Within ML-r2SCAN+rVV10 with HSE06 band edges, the Ca3SiO(100)/TlF3(010) interface is found to have a valence offset (film less substrate) of 4.0 eV.
Within ML-r2SCAN+rVV10, R-3m B(01-12) on Pm-3m LaAlO3(110) (remark: this method failed a lab check) is found to have a work of separation of 2.5 J/m².
cubic BaCeAs2 (No. 227) was studied in ML-r2SCAN and r2SCAN+rVV10, where its electronic permittivity equals 14.
Within ML-HSE06, a F dopant on an O site (F_O) in rhombohedral LaCuO2 (No. 166) (remark: further charges may be stable) is found to have a transition level above valence band (+1/0) of 2.8 eV.